Q: What does ML-DFT-r2SCAN give for a-Si0.55B0.3Al0.15O1.77 (remark: a learned potential made the glass)?
A: The zero-frequency dielectric constant is 4.0.

Task: estimate the ML-DFT-r2SCAN result for a-Si0.66P0.14Ga0.14Ti0.06O2 (remark: a learned potential made the glass).
Answer: zero-frequency dielectric constant 4.7

Task: estimate the ML-DFT-r2SCAN result for amorphous Hf78Al22 oxynitride with 32% N (remark: a learned potential made the glass).
Answer: zero-frequency dielectric constant 20

Q: What does ML-DFT-r2SCAN give for amorphous zirconium lanthanum titanium oxide (La/(Zr+La+Ti) = 0.33, Ti/(Zr+La+Ti) = 0.16) (remark: a learned potential made the glass)?
A: The zero-frequency dielectric constant is 24.